Properties predicted by machine learning for possibly hypothetical materials:

Q: What does ML-r²SCAN+rVV10 give for TlIBr2 [P-1]?
A: The E_coh is 2.22 eV per atom.

Task: estimate the ML-r2SCAN result for Ca3Zn4Sn2 [C2/m].
Answer: E_coh 2.53 eV per atom

Q: What does ML-r2SCAN give for Ba4MgCd3As2S5 [Pmm2]?
A: The E_coh is 3.84 eV per atom.

Task: estimate the ML-r2SCAN result for Pd3ZnC [R-3m].
Answer: E_coh 4.36 eV per atom

Task: estimate the ML-r²SCAN+rVV10 result for HgSbGaTeS3 [P1].
Answer: E_coh 2.98 eV per atom

Q: What does ML-r²SCAN+rVV10 give for CuV2Te4 [C2]?
A: The E_coh is 3.80 eV per atom.

Q: What does ML-r2SCAN give for Ni15CoGe4 [P4/mmm]?
A: The E_coh is 4.70 eV per atom.

Task: estimate the ML-r²SCAN+rVV10 result for SrLuCrGeO6 [F-43m].
Answer: E_coh 6.02 eV per atom